# Approximate values from a learned model for real and hypothetical materials (not simulated directly)

B3LuO6 [R3c, no. 161] by ML-r2SCAN => bulk modulus 96 GPa